Estimated by a model fitted to DFT

BN (F-43m), 1NN complex of an interstitial Fe atom with the Ni_i defect by ML-HSE06 → reaction energy gain for Fe_i(+1) + Ni_i(+1) → Fe_i–Ni_i(+2) -0.24 eV
wurtzite AlN, Cr_i interstitial beside a beryllium atom occupying an aluminum site by estimated HSE06 → binding energy at E_F = the conduction band's bottom 0.53 eV
α-quartz SiO2, nearest-neighbour configuration of As substituting for Si and one Be atom in an interstitial position by estimated HSE06 (remark: shallow levels aren't counted) → +1/-1 ionization level above the VBM 6.44 eV
diamond cubic Si (Fd-3m), nearest-neighbor pair of Be replacing a Si atom and Al in place of one Si atom by ML-predicted HSE06 → binding energy, neutral complex from neutral partners 0.32 eV
sapphire (Al2O3), complex of a single Ca atom replacing Al and the Be_i defect at nearest-neighbour separation by surrogate HSE06 (remark: shallow levels aren't counted) → E(+2/+1) − E_VBM 0.28 eV
4H-SiC, complex of Zn at a site normally held by C and substitutional Al on the Si site at nearest-neighbour separation by surrogate HSE06 → binding energy (positive if they attract) (Al_Si(-1) + Zn_C(+1) → Al_Si–Zn_C(0)) 1.01 eV
SnO2 (P42/mnm), mobile interstitial Br with charge +3, rutile by ML-predicted HSE06 → migration barrier 1.16 eV
baddeleyite (ZrO2), C_O-O_i complex by surrogate HSE06 → complex binding energy for total charge 0 2.96 eV